Surrogate-model predictions (not calculations)

ML-HSE06 predicts that CaSO4 in Cmcm has a predicted bandgap of 8.12 eV. ML-DD-RSH-CAM with spin-orbit coupling gives Na3LiZn2H8 in P-3m1 a predicted bandgap of 6.55 eV. ML-HSE06 predicts that BaMgZnF6 in P-31c, #163 has a predicted bandgap of 7.74 eV. ML-HSE06 predicts that Y3PdTe2 in C2/m, #12 has a predicted bandgap of 0.00 eV. ML-HSE06 gives Y2Dy2Ge2C in I4/mmm (remark: 4f levels left out) a predicted bandgap of 0.00 eV. ML-HSE06 gives AgCa7Bi3Se3 in I-4m2, #119 a predicted bandgap of 0.93 eV. ML-HSE06 predicts that Ni6ZrZn in Fmmm, #69 has a predicted bandgap of 0.00 eV. ML-HSE06 gives K3Ni2Hg2WO8 in Cm, #8 a predicted bandgap of 1.83 eV. ML-HSEsol predicts that Cu3TaTe2S2 in Cmm2, #35 has a predicted bandgap of 1.91 eV. ML-HSE06 gives Li3Al3N4 in I-42m, #121 a predicted bandgap of 4.22 eV. ML-HSE06 gives CsNa4Cu3F12 in Im-3, #204 a predicted bandgap of 0.00 eV. ML-HSE06 gives BiTeS4 in P1, #1 a predicted bandgap of 1.53 eV. ML-HSE06 gives Fe15Te28 in P-1 a predicted bandgap of 0.00 eV. ML-HSE06 predicts that Ga3Te2S in Cmcm, #63 has a predicted bandgap of 1.51 eV. ML-DD-RSH-CAM with spin-orbit coupling gives Tl2Pb2Te3 in C2/m, #12 a predicted bandgap of 0.47 eV. ML-HSE06 predicts that BeBAsSe in R3m, #160 has a predicted bandgap of 2.16 eV. ML-GW (G0W0@r2SCAN) predicts that CsCaAs in P4/nmm has a predicted bandgap of 2.65 eV. ML-HSE06 gives PF5 in P21 a predicted bandgap of 9.83 eV. ML-HSE06 gives PuTe3 in Cmcm, #63 a predicted bandgap of 0.00 eV. ML-GW (G0W0@r2SCAN) gives Sr8Sc12O24TeSe in P-43m, #215 a predicted bandgap of 4.45 eV. ML-HSE06 predicts that BaCd3O4 in R-3m has a predicted bandgap of 1.66 eV. ML-DD-RSH-CAM with spin-orbit coupling gives Ge4(CO3)Cl6·H2O in P21/m, #11 a predicted bandgap of 6.03 eV. ML-HSE06 gives Sr2TiGe2O8 in P4bm, #100 a predicted bandgap of 5.66 eV. ML-HSE06 predicts that RbSrIrH6 in F-43m, #216 has a predicted bandgap of 4.61 eV.